Surrogate-model predictions

Formula & Space group & Case & Functional & Result \\
\hline
bromellite (BeO) & - & Li on Be's site next to Si on Be's site & ML-estimated HSE06 & stabilization energy of the pair in Li_Be(-1) + Si_Be(0) → Li_Be–Si_Be(-1) 0.35 eV \\
HfO2 & Pca21 & phosphorus replacing a hafnium atom paired with interstitial lithium & ML-HSE06 & binding energy (positive if they attract) (Fermi level at mid-gap) 0.62 eV \\